AcInCl₆ [R3̄m] by ML-r²SCAN+rVV10 -> formation energy from the elements -2.11 eV atom⁻¹
LaScO₃–Ca₀.₅Pb₀.₅SnO₃ heterointerface, pseudomorphic on Sr₀.₅Ca₀.₅ZrO₃(001) by an ML model of a dielectric-dependent hybrid + spin-orbit coupling (remark: this method failed a lab check) -> hole barrier from LaScO₃ into Ca₀.₅Pb₀.₅SnO₃ -0.66 eV
Se24HgHf5O34(O2) [P1], (110) surface by ML-DFT-r2SCAN -> γ_surf 0.28 J/m²
Sc2ZrUO8 [Cmmm], (111) surface, from the bulk band edges by ML-DFT-HSE06 -> VBM depth below vacuum 7.69 eV
Cu₂ZnSiTeS₃ [Cm], absolute temperature 300 K by ML-DFT-r2SCAN -> lattice thermal conductivity without isotope scattering 5.6 W/(m·K)
ZrAu₄C₄ [P3̄m1], neutral gold vacancy, at the Au-rich extreme by ML-DFT-r2SCAN -> ΔEf 0.67 eV
MgZnTe2 [I-42d], interstitial H by an ML model of the study of a defect (r²SCAN+rVV10, against HSE06's band edges) (remark: further charges may be stable) -> defect formation energy at mid-gap under the most favorable growth conditions 1.87 eV
Al₀.₇₅Ga₀.₂₅As₀.₉₃₇₅P₀.₀₆₂₅–MgS₀.₄₃₇₅Se₀.₅₆₂₅ heterointerface, pseudomorphic on GaAs(001) by ML-HSE06 + spin-orbit coupling (remark: this method failed a lab check) -> electron barrier from Al₀.₇₅Ga₀.₂₅As₀.₉₃₇₅P₀.₀₆₂₅ into MgS₀.₄₃₇₅Se₀.₅₆₂₅ 0.02 eV